Approximate values from a learned model for materials that may not exist (not calculations)

ML-r²SCAN+rVV10 with HSE06 band edges run on Pmmn RuB2(001) on Pnnm FeAs2(101) (remark: this method failed a lab check) finished: electron barrier = 0.68 eV
ML-r²SCAN+rVV10 with HSE06 band edges run on P63/mmc MnAs(10-10) on I-42m Cu2CdSnTe4(001) (remark: this method failed a lab check) finished: electron barrier = 0.26 eV
ML-r²SCAN+rVV10 with HSE06 band edges run on SrPbO3 (001) [Imma] with a hexagonal Ta5N6 (0001) overlayer (remark: this method failed a lab check) finished: electron barrier = -0.72 eV
ML-r²SCAN+rVV10 with HSE06 band edges run on Pm-3m LaMg(110) on Fm-3m NaBr(100) (remark: this method failed a lab check) finished: electron barrier = 0.80 eV